# Values estimated by a neural network for real and hypothetical materials

| crystal | symmetry | theory | result |
|---|---|---|---|
| Y2In16Al | P-3m1 | ML-r²SCAN | interband ε2 (1.25 eV) 61 |
| GaTiNiIr | F-43m | ML-r²SCAN | magnetic moment 0.00 μB/atom |